crystal; method; remark; Ec − EF at the interface [eV]
PdSe2 monolayer/Os(10-10); ML-r2SCAN+rVV10 with HSE06 band edges; this method failed a lab check; 1.2
monolayer ZrS2 on Ta(111); ML-r2SCAN+rVV10 with HSE06 band edges; this method failed a lab check; 0.6